crystal	symmetry	functional	real part ε1 of the complex permittivity for 633 nm light
SrB4	P4/mbm	ML-r²SCAN	4.7
Sn2Ag4Se5	R-3m	ML-r2SCAN+rVV10	12.2
Ba7Am4TaS14O3	P-42m	ML-r²SCAN	6.2
ScCu5	C2/m	ML-r²SCAN	-6.4
Be4Ni5Si2	P-3m1	ML-r²SCAN	-1.5
LaMgAgAu	F-43m	ML-r²SCAN	-8.6
Ta2FeRh9	Amm2	ML-r²SCAN	2.7
Ag3In3Al2	P-62m	ML-r²SCAN	-31.5
FeN	Fm-3m	ML-r²SCAN	-3.0
Sr2CuGa3Sn4	P-4m2	ML-r²SCAN	1.3
Pt9Hf5As7	Amm2	ML-r²SCAN	8.7
VAuBaTe3	P21/m	ML-r²SCAN	11.0
PdIrTi6	I4/mmm	ML-r²SCAN	-4.6
In3Zr5Mg	P63/mcm	ML-r²SCAN	3.6
Sn2Zn4Zr3	C2/m	ML-r²SCAN	5.1
Rh3Pt4Pd9La8	I-4	ML-r²SCAN	2.8
Zn2BaSb2	R-3m	ML-r2SCAN+rVV10	18.1
Al5Ga3	Fmmm	ML-r²SCAN	-51.0
CuIrRu	P4/nmm	ML-r²SCAN	-18.9
La2Bi2Sn3	Cmcm	ML-r²SCAN	-4.7
Cu6KP2	P4/mmm	ML-r2SCAN+rVV10	0.4
CuPtGe	Pnma	ML-r²SCAN	-6.2
Sc4ZrAg3	P4/mmm	ML-r²SCAN	-4.2
WCu3	P42/mnm	ML-r²SCAN	-3.2